Estimates, from a fitted model

# ML-estimated lattice thermal conductivity [W/(m K)]; ML-estimated enthalpy of formation [eV/atom]
Mn2ZnP2 = 5.6 -0.50
Ag2HgSnS4 = 0.389 -0.30
Ca3Mn6MoAs8 = 2.66 -0.67
Pr0.9Fe3.4Co0.6Sb12 = 1.22 -0.21
Nb0.8Fe0.1Co0.9Sb = 3.03 -0.34
ZrNiBi = 4.40 -0.48
Nd0.85Fe3.85Os0.15Sb12 = 1.19 -0.20
LaPr5Mg2Ge7 = 2.72 -0.85
Eu0.864Ba0.096Fe4Sb11.94 = 1.61 -0.22
AlMoSb2 = 6.2 -0.21
Ca3AlSb3 = 1.44 -0.95
CuIn0.19Al0.81Te2 = 4.19 -0.43
Ru0.73Mo0.27Sb3 = 1.98 -0.15
InSb4Te7 (P-3m1) = 0.64 -0.17
GaK3Sb2 = 0.61 -0.50
Ba9Zr3Ni2Ge2Se21 = 0.65 -1.60